Zr15Nb3InC4N12 [P-3m1] / ML-DFT (r2SCAN) (remark: without LO-TO splitting) / highest phonon wavenumber at q = 0 (without LO–TO splitting) 650 1/cm
zinc indium gallium oxide glass (In/(Zn+In+Ga) = 0.22, Ga/(Zn+In+Ga) = 0.15) / ML-r²SCAN+rVV10 (remark: a learned potential made the glass) / mass density (ρ) 5.9 g/cm3
I41/a ZrGeO4(001) on C2/c Nb2O5(001) / ML-r²SCAN+rVV10 with HSE06 band edges / valence band offset of the film with respect to the substrate -0.4 eV
La2HfN2Se2 [I4/mmm] / ML-DFT (r2SCAN) / modulus of rigidity (G) 62 GPa
CdGa4As4S [R3m], beryllium incorporated on the gallium sublattice (BeGa) / ML-r²SCAN with HSE06 band edges (remark: further charges may be stable) / (1−/0) level relative to the valence band maximum 0.0 eV
Se0.65Ge0.22Sb0.13 glass / ML-hybrid DFT (HSE06) (remark: a learned potential made the glass) / estimated band gap (tail states excluded) 2.3 eV
NiSi2 on 6H-SiC(0001) / ML-DFT (r2SCAN) / interfacial energy 1.6 J m⁻²
bixbyite Lu2O3(100) covered by tetragonal TiAl(001) / ML-r²SCAN+rVV10 (remark: this method failed a lab check) / work per unit area to separate the interface into two free surfaces 2.2 J m⁻²
LiMnVF6 [P42nm] / ML-r²SCAN+U / CBM effective mass 28 m₀
NaCuZnSiTe4 [I-4], (110) surface, from the bulk band edges / ML-r²SCAN+rVV10 / ionisation energy 4.9 eV
Al0.41Si0.36Mg0.23O1.57 glass / ML-DFT (r2SCAN) (remark: a learned potential made the glass) / estimated band gap including tail states 4.2 eV
Ti4O3N2 [P4/mmm] / ML-DFT (r2SCAN) / estimated VBM–CBM gap 0.0 eV
tetragonal NbAs(001) on top of tetragonal InGaAs2(001) [zincblende (100)] / ML-r²SCAN+rVV10 with HSE06 band edges (remark: this method failed a lab check) / electron barrier height 0.1 eV
NiCd4O5 [P-1] / ML-r²SCAN+U / heat of formation -1.3 eV/atom
rhombohedral Al2O3(0001) covered by orthorhombic LaYO3(100) / ML-r²SCAN+rVV10 (remark: this method failed a lab check) / work per unit area to separate the interface into two free surfaces 2.0 J m⁻²
orthorhombic SiS2(010) covered by cubic PbS(100) / ML-r²SCAN+rVV10 (remark: this method failed a lab check) / work per unit area to separate the interface into two free surfaces 0.3 J m⁻²
Ag2WSe4 [I-42m], temperature: 300 / ML-DFT (r2SCAN) / isotopically pure average lattice thermal conductivity at 300 K (r2SCAN, BTE) 1.5 W/m·K
Li2In4I [R-3m] / ML-r²SCAN+rVV10 / estimated VBM–CBM gap 0.0 eV
P63/mmc WS2(0001) on F-43m InSb(110) / ML-r²SCAN+rVV10 with HSE06 band edges / valence band offset of the film with respect to the substrate -0.8 eV
Ca2PoGeTe5Pb3 [P4mm] / ML-r²SCAN+rVV10 / modulus of rigidity (G) 23 GPa
BaAl2O(ScO3)2 [R32], oxygen vacancy (VO), in the growth limit that most favours this defect / ML-r²SCAN with HSE06 band edges (remark: further charges may be stable) / defect formation energy E^f for a mid-gap Fermi level 0.5 eV
a-Tm0.9Si0.1N1.03/InAs heterojunction / ML-r²SCAN with hybrid band edges (remark: a learned potential made the glass; this method failed a lab check; 4f levels left out) / conduction band discontinuity (insulator relative to the semiconductor) 1.9 eV
TiO(NO3)2 [P21/m], (20-1) surface, from the bulk band edges / ML-hybrid DFT (HSE06) / ionisation energy 9.7 eV
Ta4CrGaGe5 [I222], (100) face / ML-DFT (r2SCAN) / vacuum work function 4.4 eV
Cs3KNaSb2As3 [Immm] / ML-DD-r²SCANH / estimated VBM–CBM gap 1.7 eV
C10H20CrN10O10 [P-1] / ML-r²SCAN+rVV10 / effective mass (holes) 18 m₀
Cu(110) contact to 1L-SnS / ML-r²SCAN+rVV10 / work per unit area to rigidly separate the interface 1.4 J m⁻²
SrTa6VO10 [Amm2] / ML-DFT (r2SCAN) / estimated VBM–CBM gap 0.0 eV
amorphous In80Ni20 oxynitride with 29% N / ML-r²SCAN with HSE06's shift (remark: a learned potential made the glass; this method failed a lab check) / estimated Tauc bandgap Eg 1.9 eV
I4/mcm Hf2Si(211) on P-3m1 AgScSe2(10-12) / ML-r²SCAN+rVV10 (remark: this method failed a lab check) / work per unit area to separate the interface into two free surfaces 2.0 J m⁻²
BaIrSnPb2 [I4mm] / ML-DFT (r2SCAN) / unscreened plasma frequency 3.6 eV
SrCaSiO4 [P21/c], Cl on O's site, in the growth that favours it most / ML-r²SCAN with HSE06 band edges (remark: further charges may be stable) / defect formation energy E^f for a mid-gap Fermi level 1.7 eV